Estimated by a model fitted to DFT

According to ML-r²SCAN+rVV10, Nb₂Se₃(101̄) on a PtTe₂(0001) substrate has an interfacial work of separation of 0.38 J m⁻².

According to ML-r²SCAN+rVV10, RuO₂(110) on a W₂C(111) substrate has an interfacial work of separation of 4.08 J m⁻².

According to ML-r²SCAN+rVV10, PdCu₃(100) on a Nb₃Pt(100) substrate has an interfacial work of separation of 4.27 J m⁻².

According to ML-r²SCAN+rVV10, R-3m Bi(0001) on F-43m BP(110) (remark: this method failed a lab check: work of separation) has an interfacial work of separation of 0.49 J m⁻².

According to ML-r²SCAN+rVV10, WN(101̄0) on an Au(100) substrate has an interfacial work of separation of 1.39 J m⁻².

According to ML-r²SCAN+rVV10, NbIr(110) on a SrTiO₃(100) substrate (remark: this method failed a lab check: work of separation) has an interfacial work of separation of 2.98 J m⁻².

According to ML-r²SCAN+rVV10, DyH₂(111) on a KO(111) substrate (remark: this method failed a lab check: work of separation) has an interfacial work of separation of 0.54 J m⁻².

According to ML-r²SCAN+rVV10, R32 Ni3S2(10-11) on P-4m2 Si3Ge(210) [diamond structure (310)] (remark: this method failed a lab check: work of separation) has an interfacial work of separation of 1.46 J m⁻².

At the ML-r²SCAN+rVV10 level, Ti-terminated Ti₂SC(0001) covered by Ti(0001) (remark: this method has passed no lab check, and failed one on pairs that react) shows an interfacial work of separation of 4.22 J m⁻².

At the ML-r²SCAN+rVV10 level, Pnma Pt2Ge3(100) on P21/m TaSe3(10-1) shows an interfacial work of separation of 1.06 J m⁻².

According to ML-r²SCAN+rVV10, Re(0001) on a Hf₃Al₃C₅(0001) substrate has an interfacial work of separation of 3.74 J m⁻².

According to ML-r²SCAN+rVV10, Cmcm LaRh(001) on P63/mmc La(0001) has an interfacial work of separation of 2.12 J m⁻².

At the ML-r²SCAN+rVV10 level, Mo₂N(001) on a PbSe(110) substrate (remark: this method failed a lab check: work of separation) shows an interfacial work of separation of 1.56 J m⁻².

At the ML-r²SCAN+rVV10 level, Ni₂Ge(001) on a FeP₂(010) substrate (remark: this method failed a lab check: work of separation) shows an interfacial work of separation of 3.38 J m⁻².

At the ML-r²SCAN+rVV10 level, Na(110) on an orthorhombic perovskite BaTiO₃(100) substrate (remark: this method failed a lab check: work of separation) shows an interfacial work of separation of 1.27 J m⁻².

At the ML-r²SCAN+rVV10 level, NbIr(101) on a LaCu₂(0001) substrate shows an interfacial work of separation of 3.28 J m⁻².

At the ML-r²SCAN+rVV10 level, Im-3m Ta(110) on Fd-3m CoCr2O4(110) (remark: this method failed a lab check: work of separation) shows an interfacial work of separation of 3.55 J m⁻².

According to ML-r²SCAN+rVV10, Al-terminated V₂AlC(0001) covered by Sr(001) (remark: this method has passed no lab check, and failed one on pairs that react) has an interfacial work of separation of 1.41 J m⁻².

At the ML-r²SCAN+rVV10 level, Au(100) on a Ba₄Sb₂O(001) substrate (remark: this method failed a lab check: work of separation) shows an interfacial work of separation of 1.22 J m⁻².

At the ML-r²SCAN+rVV10 level, In(101) on an YGe(001) substrate shows an interfacial work of separation of 1.35 J m⁻².

At the ML-r²SCAN+rVV10 level, I-4 ZnAl2Te4(100) on P4/nmm BaZrN2(001) shows an interfacial work of separation of 0.46 J m⁻².

At the ML-r²SCAN+rVV10 level, Al₂SiO₅(101) covered by Li(110) (remark: this method failed a lab check: a work of adhesion's change between two substrates) shows an interfacial work of separation of 1.59 J m⁻².

At the ML-r²SCAN+rVV10 level, Gd₃BiO₃(100) on a BaHfN₂(001) substrate shows an interfacial work of separation of 0.97 J m⁻².

According to ML-r²SCAN+rVV10, Fm-3m ZrC(100) on P63/mmc InGaO3(0001) (remark: this method failed a lab check: work of separation) has an interfacial work of separation of 1.56 J m⁻².

According to ML-r²SCAN+rVV10, TaNi₃(001) on a PtCoO₂(0001) substrate has an interfacial work of separation of 5.83 J m⁻².

At the ML-r²SCAN+rVV10 level, Ac(110) on a TiRe(100) substrate shows an interfacial work of separation of 3.18 J m⁻².

At the ML-r²SCAN+rVV10 level, YPt₃(100) on a K₂Te(111) substrate (remark: this method failed a lab check: work of separation) shows an interfacial work of separation of 1.12 J m⁻².

According to ML-r²SCAN+rVV10, ScSi(001) on a Ti₅Si₄(001) substrate has an interfacial work of separation of 2.71 J m⁻².

At the ML-r²SCAN+rVV10 level, LaS(100) on a NbIr(101) substrate shows an interfacial work of separation of 2 J m⁻².

According to ML-r²SCAN+rVV10, NbAs(101) on a CuInTe₂(103) substrate (remark: this method failed a lab check: work of separation) has an interfacial work of separation of 1.77 J m⁻².

According to ML-r²SCAN+rVV10, Sc₅Si₃(101̄0) on a TiB(001) substrate has an interfacial work of separation of 3.42 J m⁻².

According to ML-r²SCAN+rVV10, Y₄C₅(010) on a CaWO₄(112) substrate (remark: this method failed a lab check: work of separation) has an interfacial work of separation of 1.48 J m⁻².